La3Fe2Zn3 (P-62m, #189) by ML-r²SCAN → maximum plasma energy ħω_p 3.1 eV
Ca9Ga4Cu15Si (Cmmm, #65) by ML-r²SCAN → maximum plasma energy ħω_p 4.2 eV
Ce3AuS (Pnma, #62) by ML-r²SCAN+rVV10 → maximum plasma energy ħω_p 1.9 eV
Ce2MgAg3In4 (P-4m2, #115) by ML-r²SCAN → maximum plasma energy ħω_p 4.3 eV
Am4Cl5F4 (I4/m, #87) by ML-r²SCAN+U → maximum plasma energy ħω_p 0.6 eV
LiCuSi3Ir5 (P42/nmc) by ML-r²SCAN → maximum plasma energy ħω_p 5.5 eV
Y2Si (R-3m, #166) by ML-r²SCAN → maximum plasma energy ħω_p 2.4 eV
Zr3Ti3CoTe2 (P-62m, #189) by ML-r²SCAN → maximum plasma energy ħω_p 3.9 eV
LaAu5Si2 (Immm, #71) by ML-r²SCAN → maximum plasma energy ħω_p 5.2 eV
ordered Ta0.75Nb0.25N (Cmmm, #65) by ML-r²SCAN → maximum plasma energy ħω_p 8.9 eV
Al3In2SiW12C6 (P4/mmm, #123) by ML-r²SCAN → maximum plasma energy ħω_p 4.5 eV
Sc4PdAg3 (P4/mmm, #123) by ML-r²SCAN → maximum plasma energy ħω_p 5.4 eV
Sr8Ir2In (C2/m, #12) by ML-r²SCAN → maximum plasma energy ħω_p 2.2 eV
Zr3La (Pmma, #51) by ML-r²SCAN → maximum plasma energy ħω_p 3.5 eV
Bi2Pt4Sn3P (Pm, #6) by ML-r²SCAN → maximum plasma energy ħω_p 4.5 eV
Zr2GaTaAu2In2 (P-4m2, #115) by ML-r²SCAN → maximum plasma energy ħω_p 3.7 eV